Neural-network predictions for materials that may not exist (not simulated directly)

With ML-r2SCAN+rVV10 shifted to the HSE06 gap, we obtain for C18H12N2ZnO4 (C2/m) a predicted onset above band gap of 0.088 eV.
Calculations on Fr4La3BiTe8 (R-3m) with ML-r2SCAN+rVV10 shifted to the HSE06 gap yield a predicted onset above band gap of 0.242 eV.
With ML-r2SCAN+rVV10 shifted to the HSE06 gap, we obtain for PuTl4H2Br14 (P-1) a predicted onset above band gap of 0.142 eV.
Calculations on Li6FeF8 (I4/mmm) with ML-r2SCAN+U+rVV10 shifted to the HSE06 gap yield a predicted onset above band gap of 2.374 eV.